* (20$\bar{2}$1)-oriented Zr$_{3}$SiB$_{5}$ surface in P$\bar{6}$2m: ML-DFT (r2SCAN) surface energy 2.5 J m⁻²